These calculated values have been blurred a little, so none is exact.

Approximate HSE06 | Sc on Ga's site next to interstitial Li in wurtzite GaN (P63mc) | binding energy (positive if they attract) (Fermi level at mid-gap) | 0.01 eV
Property: binding energy (positive if they attract) (Al_Ge(0) + Hf_Ge(0) → Al_Ge–Hf_Ge(0)); system: a Hf–Al defect pair (Hf_{Ge}–Al_{Ge}) in alpha-quartz GeO₂; approximate HSE06 value: about 0.45 eV.
Checked the approximate HSE06 binding energy (positive if they attract) (Fermi level at the conduction band's bottom) for a Si–Hf defect pair (Si_{Al}–Hf_{Al}) in α-Al₂O₃ (remark: Hf_Al–Si_Al(-4) can rearrange into a lower defect; some electrons of Hf_Al–Si_Al(-4) may be the host's own; some electrons of Hf_Al(-2) may be the host's own; some electrons of Si_Al(-3) may be the host's own) and got 2.1 eV.
The approximate r²SCAN prediction for the binding energy (positive if they attract) (v_C(+1) + v_C(+1) → v_C–v_C(+2)) of a vacancy of C next to a vacancy of C in C (Fd-3m) is 3.45 eV.
For a vacancy of Si next to interstitial O in 4H-SiC (P63mc) (remark: v_Si–O_i can rearrange into a lower defect; v_Si can rearrange into a lower defect), the approximate HSE06 binding energy (positive if they attract) (v_Si(-1) + O_i(0) → v_Si–O_i(-1)) is about 2.1 eV.
This section concerns a vacancy–Cl defect pair (V_{Te}–Cl_{Te}) in ZnTe (remark: v_Te can rearrange into a lower defect), whose binding energy (positive if they attract) (Fermi level at the valence band's top) in approximate HSE06 is about -0.11 eV.
If approximate HSE06 is used for an In–Be defect pair (In_{Ga}–Be_{Ga}) in GaAs, the resulting binding energy (positive if they attract) (Be_Ga(-1) + In_Ga(0) → Be_Ga–In_Ga(-1)) is about -0.14 eV.
In this work, the binding energy (positive if they attract) (Sb_Sn(+1) + Zn_Sn(+1) → Sb_Sn–Zn_Sn(+2)) for a Zn–Sb defect pair (Zn_{Sn}–Sb_{Sn}) in rutile SnO₂ (P4₂/mnm) at the approximate HSE06 level is about -0.1 eV.
For a Zr–Al defect pair (Zr_{In}–Al_{In}) in bixbyite In₂O₃, the binding energy (positive if they attract) (Al_In(0) + Zr_In(+1) → Al_In–Zr_In(+1)) at the approximate HSE06 level of theory is about -0.10 eV.
Going by approximate HSE06, the binding energy (positive if they attract) (Al_Si(-1) + C_O(-2) → Al_Si–C_O(-3)) for a C–Al defect pair (C_{O}–Al_{Si}) in low quartz (SiO₂) (remark: Al_Si–C_O(-3) has rearranged away from the named sites; Al_Si–C_O(-3) may not be converged) should be about -1.48 eV.
Here the binding energy (positive if they attract) (B_Ge(-1) + P_Si(+1) → B_Ge–P_Si(0)) for a P–B defect pair (P_{Si}–B_{Ge}) in zinc-blende Si₀.₅Ge₀.₅ (atomically ordered alloy) (remark: P_Si(+1) can rearrange into a lower defect) is given by approximate HSE06 as 0.1 eV.
For a system consisting of Y on Al's site next to a vacancy of Al in α-Al2O3 (R-3c) (remark: Y_Al–v_Al can rearrange into a lower defect; v_Al can rearrange into a lower defect), the approximate r²SCAN binding energy (positive if they attract) (Y_Al(0) + v_Al(-1) → Y_Al–v_Al(-1)) is about 0.4 eV.
The table lists the approximate r²SCAN binding energy (positive if they attract) (N_O(+4) + v_Zn(-1) → N_O–v_Zn(+3)) for N on O's site next to a vacancy of Zn in InGaZnO4 (P2/m, an ordered alloy) (remark: N_O–v_Zn(+3) can rearrange into a lower defect; the host may rearrange around N_O–v_Zn(+3); N_O–v_Zn can rearrange into a lower defect; N_O(+4) may not be converged) as about 4.74 eV.
The predicted binding energy (positive if they attract) (Fermi level at the conduction band's bottom) for N on O's site next to a vacancy of O in HfZrO4 (Pc, an ordered alloy) (remark: a level of N_O–v_O may be missing), using approximate HSE06, is -0.1 eV.
The value we adopt for the approximate HSE06 binding energy (positive if they attract) (Si_Ga(+1) + v_Zn(+1) → Si_Ga–v_Zn(+2)) of a vacancy–Si defect pair (V_{Zn}–Si_{Ga}) in InGaZnO₄ (P2/m, atomically ordered alloy) (remark: the host may rearrange around Si_Ga–v_Zn(+2); a lower state of Si_Ga–v_Zn(+2) may be missing; the host may rearrange around v_Zn(+1); a lower state of v_Zn(+1) may be missing) is about 0.0 eV.
Note on F on O's site next to Hf on Si's site in α-quartz SiO2 (P3221): binding energy (positive if they attract) (F_O(+1) + Hf_Si(0) → F_O–Hf_Si(+1)) with approximate PBE0 is about 0.7 eV.
